formula & symmetry & functional & solar energy absorption of an opaque layer [%] \\
\hline
SnTiS & P4/nmm & ML-DFT-r2SCAN & 47.2 \\
MoCrVO & P-6m2 & ML-DFT-r2SCAN & 37.7 \\
In2Au5La2 & P4/mmm & ML-DFT-r2SCAN & 34.5 \\
ordered YIn2.5Al0.5 & I4/mmm & ML-DFT-r2SCAN & 29.5 \\
Rh4Mg3Pt & R-3m & ML-DFT-r2SCAN & 31.9 \\
TaTi2NiB3Mo7 & P3m1 & ML-DFT-r2SCAN & 38.4 \\
VGaAl & I41/amd & ML-DFT-r2SCAN & 47.5 \\
PtIr2Mg6 & P-3m1 & ML-DFT-r2SCAN & 38.7 \\
SnRh2FeC & P4/mmm & ML-DFT-r2SCAN & 46.6 \\
Au5SnFe5Zn2Al8Zr2 & R-3m & ML-DFT-r2SCAN & 43.0 \\
ZrTi4N4 & I4/m & ML-DFT-r2SCAN & 35.2 \\
Mg3Sn3P3Ru2Au3 & P63mc & ML-DFT-r2SCAN & 48.2 \\